Estimated by a model fitted to DFT

Q: What does estimated HSE06 give for the W_Ti substitutional defect directly beside F substituting for O in tetragonal SrTiO3 (remark: shallow levels aren't counted)?
A: The transition level below conduction band (+3/+2) is 0.45 eV.

Task: estimate the ML-HSE06 result for a complex of boron replacing a zirconium atom and a Si_Zr substitution in HfZrO4 (space group Pc) (an ordered alloy) (remark: shallow levels aren't counted).
Answer: -1/-3 thermodynamic level below the CBM 0.44 eV

Task: estimate the ML-HSE06 result for the C_Te-In_Cd pair in zinc-blende CdTe (remark: shallow levels aren't counted).
Answer: E_C − ε(+1/-1) 1.33 eV

Q: What does ML-estimated HSE06 give for a complex of a nitrogen atom occupying a carbon site and a Be_i interstitial in cubic diamond (C) (remark: shallow levels aren't counted)?
A: The transition level below conduction band (+2/+1) is 4.94 eV.

Q: What does estimated HSE06 give for Cu on Ti's site next to a vacancy of O in rutile TiO2 (space group P42/mnm) (remark: shallow levels aren't counted)?
A: The transition level below conduction band (+2/+1) is 2.94 eV.

Task: estimate the ML-predicted HSE06 result for interstitial Ni next to interstitial vanadium (V, which isn't a vacancy) in beta-Ga2O3 (space group C2/m) (remark: shallow levels aren't counted).
Answer: transition level below conduction band (+4/+3) 2.3 eV

Task: estimate the ML-estimated HSE06 result for Mn on Ge's site next to Sn on Ge's site in diamond-cubic Ge (space group Fd-3m) (remark: shallow levels aren't counted).
Answer: energy of the 0/-1 transition below the conduction band bottom 0.13 eV

Q: What does ML-HSE06 give for the Sr-on-Zn substitution immediately neighbouring a single Si atom replacing S in zinc-blende ZnS (space group F-43m) (remark: shallow levels aren't counted)?
A: The transition level below conduction band (+2/+1) is 2.77 eV.

Q: What does ML-predicted HSE06 give for the Si_Ga-Mn_i complex in zinc-blende GaAs (remark: shallow levels aren't counted)?
A: The ε(+2/+1) measured down from the conduction band edge is 0.83 eV.

Q: What does ML-HSE06 give for Fe on Al's site next to interstitial Li in alpha-Al2O3 (space group R-3c) (remark: shallow levels aren't counted)?
A: The 0/-1 level below the conduction band minimum is 1.37 eV.

Q: What does estimated HSE06 give for the 1NN complex of one Mo atom in place of a host W atom with Sn at a site normally held by W in bulk 2H-WS2 (remark: shallow levels aren't counted)?
A: The transition level below conduction band (-1/-2) is 0.91 eV.

Q: What does ML-HSE06 give for the Fe_Ga-Ti_Ga complex in zinc-blende GaP (remark: shallow levels aren't counted)?
A: The E_C − ε(0/-1) is 0.91 eV.